Values estimated by a neural network for real and hypothetical materials (not calculations):

When a (001) slab of ordered K$_{1.5}$Na$_{0.5}$WO$_4$ (space group C2/c) is calculated with ML-r²SCAN, the surface energy σ is 0.32 J/m².
We ran ML-r2SCAN+rVV10, quasi-harmonic to first order on AsFe$_6$Ge$_2$P$_4$ (space group Immm) and found that its α$_V$/3 at 300 K (r2SCAN) is 9.6 ppm/°C.
When the crystalline Au$_3$Ta–amorphous Al$_2$O$_3$ interface is calculated with ML-r²SCAN (remark: a learned potential made the glass), the rigid work of separation is 1.77 J/m².
When a neutral Te vacancy in AgCa2GaTe4 (space group I-42m) (Te-rich) is calculated with ML-r2SCAN+rVV10, the E$_{form}$ is 2.39 eV.
When a (001) slab of C$_{11}$H$_{24}$N$_2$O$_4$ (space group P1) is calculated with ML-r²SCAN, the valence band maximum below the vacuum level is 5.25 eV.
When a neutral In vacancy in AgMg2InTe4 (space group I-42m) (In-rich) is calculated with ML-r2SCAN+rVV10, the E$_{form}$ is 3.70 eV.
We ran ML-r2SCAN+rVV10 on the AgMg(110)/VSi$_2$(0001) interface (remark: this method failed a lab check) and found that its ideal work of separation (W$_{sep}$) is 2.12 J/m².
When a PbFCl-type LaSF(001)/cubic BaF$_2$(111) junction is calculated with ML-r2SCAN+rVV10 (remark: this method failed a lab check), the separation work is 0.73 J/m².
When an InP/CdS$_{0.625}$Se$_{0.1875}$Te$_{0.1875}$ heterostructure, (001) orientation, at the in-plane lattice constant of InP is calculated with ML-HSE06 + spin-orbit coupling (remark: this method failed a lab check), the valence band discontinuity ΔE$_v$ (positive if higher in InP) is 0.20 eV.
We ran ML-r²SCAN on Bi on ZnO(0001) and found that its interface energy is 0.97 J/m².
We ran ML-r2SCAN with HSE06's shift on non-crystalline HfTeBiSiOx (Hf:Te:Bi:Si = 53:28:11:8) (remark: a learned potential made the glass; this method failed a lab check) and found that its estimated Tauc-plot optical bandgap is 4.03 eV.
We ran ML-r2SCAN+rVV10 on the (010) surface of K2SnTe2 (space group Cmc21) and found that its surface energy σ is 0.26 J/m².
When Fm-3m Ni(100) on Fm-3m MgO(100) is calculated with ML-r2SCAN+rVV10 with HSE06 band edges (remark: this method failed a lab check), the electron barrier height is 3.22 eV.
We ran ML-r²SCAN on Mo$_2$O$_9$Se (space group P-1) and found that its electronic dielectric permittivity ε$_{el}$ (r2SCAN meta-GGA) is 4.53.
When a fcc Cu(111)/tetragonal BaMoO$_4$(001) Schottky contact is calculated with ML-r2SCAN+rVV10 with HSE06 band edges (remark: this method failed a lab check), the electron barrier height is 1.12 eV.
When a (105) slab of HfRuZr (space group I4mm) is calculated with an ML model of the study of adsorption in HSE06+D4 (starting from r2SCAN's structures), the ΔE$_{ads}$(COOH) at the HSE06-D4 level is -3.25 eV.